Machine-learning estimates, not calculations

{"formula": "α-Al2O3", "case": "Y_Al-Ni_i pair", "xc": "ML-estimated HSE06", "binding energy of the neutral pair [eV]": 0.3}
{"formula": "Si2N2O", "sg": "Cmc21", "case": "C in place of one O atom next to Li in place of one Si atom", "xc": "ML-HSE06", "complex binding energy for total charge +1 [eV]": 4.38}
{"formula": "zinc-blende SiGe", "case": "B_Ge-Na_i complex, an ordered alloy", "xc": "ML-HSE06", "binding energy (attraction positive) for B_Ge(-1) + Na_i(+1) → B_Ge–Na_i(0) [eV]": 0.29}
{"formula": "B4 ZnO", "case": "Ag_Zn-Cu_Zn pair", "xc": "estimated HSE06", "binding energy with the Fermi level at mid-gap [eV]": 0.19}
{"formula": "litharge-type SnO", "case": "Be interstitial with Re on the Sn sublattice as its nearest neighbour", "xc": "estimated HSE06", "binding energy (positive if they attract) (between neutral defects) [eV]": 0.04}
{"formula": "4H-silicon carbide", "case": "Si-site Sn adjacent to Si-site vanadium", "xc": "estimated hybrid DFT (HSE06)", "pair binding energy for neutral pair from neutral constituents (> 0 is attractive) [eV]": 0.09}
{"formula": "m-HfO2", "case": "N on O's site next to P on Hf's site", "xc": "surrogate HSE06", "binding energy (positive if they attract) (N_O(+5) + P_Hf(+1) → N_O–P_Hf(+6)) [eV]": 0.86}
{"formula": "wurtzite AlN", "sg": "P63mc", "case": "Br_N-Zn_Al complex", "xc": "ML-HSE06", "binding energy of the pair in charge state +1 [eV]": 1.73}
{"formula": "monoclinic ZrO2", "case": "B_Zr-F_O pair", "xc": "ML-HSE06", "pair binding energy (B_Zr(-2) + F_O(+1) → B_Zr–F_O(-1)) [eV]": 0.91}
{"formula": "zinc-blende GaAs", "case": "Al_Ga-B_Ga pair", "xc": "surrogate HSE06", "binding energy evaluated at mid-gap [eV]": -0.02}
{"formula": "HfZrO4", "sg": "Pc", "case": "1NN complex of Cu on the Hf sublattice with Al on the Hf sublattice, an ordered alloy", "xc": "surrogate HSE06", "defect-pair binding energy for Al_Hf(0) + Cu_Hf(0) → Al_Hf–Cu_Hf(0) [eV]": 1.32}
{"formula": "β-Si3N4", "case": "tantalum in place of one silicon atom paired with substitutional titanium on the silicon sublattice", "xc": "ML-HSE06", "binding energy (positive if they attract) (Ta_Si(+1) + Ti_Si(-1) → Ta_Si–Ti_Si(0)) [eV]": 1.05}
{"formula": "cubic BAs", "case": "P on B's site next to interstitial Na", "xc": "ML-HSE06", "binding energy (positive if they attract) (P_B(+2) + Na_i(+1) → P_B–Na_i(+3)) [eV]": -1.06}
{"formula": "β-Ga2O3", "case": "Lu on Ga's site next to interstitial Co", "xc": "ML-HSE06", "complex binding energy for total charge +2 [eV]": -0.01}
{"formula": "diamond-cubic Ge", "sg": "Fd-3m", "case": "extra, interstitial sodium atom beside interstitial chlorine", "xc": "ML-estimated HSE06", "binding energy (positive if they attract) (Cl_i(0) + Na_i(+1) → Cl_i–Na_i(+1)) [eV]": 0.28}
{"formula": "hexagonal La2O3", "case": "lithium replacing a lanthanum atom next to a Cu_i interstitial", "xc": "ML-estimated HSE06", "binding energy, neutral complex from neutral partners [eV]": 5.84}
{"formula": "rutile TiO2", "case": "nearest-neighbor pair of interstitial F and P on the Ti site", "xc": "ML-HSE06", "neutral binding energy [eV]": 2.61}
{"formula": "zinc-blende ZnSe", "sg": "F-43m", "case": "tellurium atom occupying a selenium site next to tellurium in place of one selenium atom", "xc": "ML-predicted HSE06", "binding energy in the neutral charge state [eV]": 0.06}
{"formula": "bixbyite In2O3", "sg": "Ia-3", "case": "complex of a H atom at an interstitial site and a H interstitial", "xc": "estimated HSE06", "charge-neutral pair binding energy [eV]": -0.28}
{"formula": "rutile GeO2", "case": "complex of a Sc_Ge substitution and a Fe_i interstitial", "xc": "estimated HSE06", "neutral-state association energy [eV]": 3.79}
{"formula": "InGaZnO4", "sg": "P2/m", "case": "Y on the In site beside a Ga atom occupying an In site, an ordered alloy", "xc": "estimated HSE06", "binding energy (positive if they attract) (Ga_In(+1) + Y_In(0) → Ga_In–Y_In(+1)) [eV]": 0.14}
{"formula": "bulk 2H-WSe2", "case": "extra Cu atom between lattice sites paired with Mn at an interstitial site at nearest-neighbour distance", "xc": "surrogate HSE06", "binding energy in the neutral charge state [eV]": 0.62}
{"formula": "alpha-quartz SiO2", "sg": "P3221", "case": "Fe at an interstitial site and one O atom in an interstitial position on neighbouring sites", "xc": "surrogate HSE06", "binding energy when E_F lies at the valence band's top [eV]": -0.16}
{"formula": "HfSiO4", "sg": "I41/amd", "case": "La on Hf's site next to interstitial vanadium (V, which isn't a vacancy)", "xc": "surrogate DFT-HSE06", "binding energy (positive if they attract) (La_Hf(-1) + vanadium_i(-2) → La_Hf–vanadium_i(-3)) [eV]": -0.36}